Machine-learning estimates, not calculations

Q: What does estimated r²SCAN+rVV10 give for I4/mcm Ta2Si(112) on P4/mbm Ta3B2(110)?
A: The ideal work of separation is 5.01 J/m^2.

Task: estimate the estimated r²SCAN+rVV10 result for NiSi(001) (Pnma) on a LaPb₃(110) (Pm3̄m) substrate.
Answer: ideal work of separation 2.11 J/m^2

Task: estimate the estimated r²SCAN+rVV10 result for TiIr₃(100) (Pm3̄m) on a LaRh₂(100) (Fd3̄m) substrate.
Answer: ideal work of separation 4.51 J/m^2

Task: estimate the estimated r²SCAN+rVV10 result for Rb₂PtS₂(011) (Immm) on a NaLuS₂(101̄4) (R3̄m) substrate.
Answer: ideal work of separation 0.38 J/m^2

Q: What does estimated r²SCAN+rVV10 give for Ir(001) on ZrSi(210) (FeB structure) (remark: this method has passed no lab check, and failed one on pairs that react)?
A: The ideal work of separation is 5.15 J/m^2.

Task: estimate the estimated r²SCAN+rVV10 result for Fm-3m ZrN(100) on P63/mmc AuSn(10-10).
Answer: ideal work of separation 1.37 J/m^2

Q: What does estimated r²SCAN+rVV10 give for Ag(110) (Fm3̄m) on an YPd₃(110) (Pm3̄m) substrate?
A: The ideal work of separation is 3.25 J/m^2.

Task: estimate the estimated r²SCAN+rVV10 result for Pa(110) (I4/mmm) on a Li₃NbO₄(110) (I4̄3m) substrate (remark: this method failed a lab check: work of separation).
Answer: ideal work of separation 2.28 J/m^2

Q: What does estimated r²SCAN+rVV10 give for ZrSi(001) (Cmcm) on a Tm₂O₂S(0001) (P3̄m1) substrate (remark: this method failed a lab check: work of separation)?
A: The ideal work of separation is 1.85 J/m^2.

Q: What does estimated r²SCAN+rVV10 give for AuZn(111) (Pm3̄m) on a HfB₁₂(111) (Fm3̄m) substrate?
A: The ideal work of separation is 2.61 J/m^2.

Q: What does estimated r²SCAN+rVV10 give for TiSi₂(010) (Fddd) on a PbTiO₃(100) (P4mm) substrate (remark: this method failed a lab check: work of separation)?
A: The ideal work of separation is 1.42 J/m^2.

Task: estimate the estimated r²SCAN+rVV10 result for Pm-3m VRh3(110) on Pnnm Zr2Se(100).
Answer: ideal work of separation 3.09 J/m^2

Q: What does estimated r²SCAN+rVV10 give for Al(001)/N-terminated tungsten carbide-structured TaN(101̄2) (remark: this method has passed no lab check, and failed one on pairs that react)?
A: The ideal work of separation is 2.56 J/m^2.

Q: What does estimated r²SCAN+rVV10 give for Co₂Al₉(001) (P2₁/c) on a CsAu(100) (Pm3̄m) substrate (remark: this method failed a lab check: work of separation)?
A: The ideal work of separation is 1.41 J/m^2.

Task: estimate the estimated r²SCAN+rVV10 result for Cu₃Au(111)/VC(001) (remark: this method has passed no lab check, and failed one on pairs that react).
Answer: ideal work of separation 2.18 J/m^2

Q: What does estimated r²SCAN+rVV10 give for P4132 Ta3Al2C(100) on Fm-3m Cs2SnCl6(100) (remark: this method failed a lab check: work of separation)?
A: The ideal work of separation is 0.66 J/m^2.

Task: estimate the estimated r²SCAN+rVV10 result for RbLuSe₂(0001) (R3̄m) on an Ag₂BaSnS₄(010) (I222) substrate.
Answer: ideal work of separation 0.35 J/m^2

Q: What does estimated r²SCAN+rVV10 give for Ru₅Si₃(010) (Pbam) on a SrTiO₃(100) (Pm3̄m) substrate (remark: this method failed a lab check: work of separation)?
A: The ideal work of separation is 1.78 J/m^2.

Q: What does estimated r²SCAN+rVV10 give for LiTl(110) (Pm3̄m) on a Co(0001) (P6₃/mmc) substrate?
A: The ideal work of separation is 2.18 J/m^2.

Q: What does estimated r²SCAN+rVV10 give for Fm-3m Cu(100) on Pnma ZrPtGe(001)?
A: The ideal work of separation is 3.35 J/m^2.

Task: estimate the estimated r²SCAN+rVV10 result for KLaTe₂(011̄2) (R3̄m) on a RbHoSe₂(101̄4) (R3̄m) substrate.
Answer: ideal work of separation 0.39 J/m^2

Task: estimate the estimated r²SCAN+rVV10 result for PtSi(100) (Pnma) on a ScSi(010) (Cmcm) substrate.
Answer: ideal work of separation 2.9 J/m^2

Q: What does estimated r²SCAN+rVV10 give for CdBr₂(0001) (P6₃mc) on a HfO₂(101) (P4₂/nmc) substrate?
A: The ideal work of separation is 0.25 J/m^2.

Q: What does estimated r²SCAN+rVV10 give for PtGe₂(110) (Pnnm) on a PdCoO₂(011̄2) (R3̄m) substrate?
A: The ideal work of separation is 1.48 J/m^2.

Q: What does estimated r²SCAN+rVV10 give for Ni₂Ge(100) (Pnma) on a TiGa₃(112) (I4/mmm) substrate?
A: The ideal work of separation is 2.7 J/m^2.

Q: What does estimated r²SCAN+rVV10 give for Ir(111) (Fm3̄m) on a Pd₅B₂(100) (C2/c) substrate?
A: The ideal work of separation is 3.89 J/m^2.

Task: estimate the estimated r²SCAN+rVV10 result for Mg(101̄0) (P6₃/mmc) on a SrSb₂O₆(112̄0) (P3̄1m) substrate (remark: this method failed a lab check: work of separation).
Answer: ideal work of separation 3.26 J/m^2

Task: estimate the estimated r²SCAN+rVV10 result for La(111)/MgGa₂O₄(001) (remark: this method failed a lab check: a work of adhesion's change between two substrates).
Answer: ideal work of separation 1.31 J/m^2

Task: estimate the estimated r²SCAN+rVV10 result for C2/m Ni3Sn4(100) on Pnma Nb2C(100).
Answer: ideal work of separation 4.14 J/m^2

Q: What does estimated r²SCAN+rVV10 give for CuSe₂(010) (Pnnm) on a PbSe(111) (Fm3̄m) substrate (remark: this method failed a lab check: work of separation)?
A: The ideal work of separation is 0.33 J/m^2.

Task: estimate the estimated r²SCAN+rVV10 result for Cu₂CdSiTe₄(103) (I4̄2m) on a GeTe(112̄0) (R3m) substrate.
Answer: ideal work of separation 0.42 J/m^2

Task: estimate the estimated r²SCAN+rVV10 result for RuSb₂(010) (Pnnm) on a HfSiO₄(100) (I4₁/amd) substrate.
Answer: ideal work of separation 0.72 J/m^2